Machine-learning estimates, not calculations

According to ML-HSE06, N at an O site next to a Sn atom occupying a Hf site in polar orthorhombic HfO2 has a binding energy with pair and constituents neutral of 0.31 eV.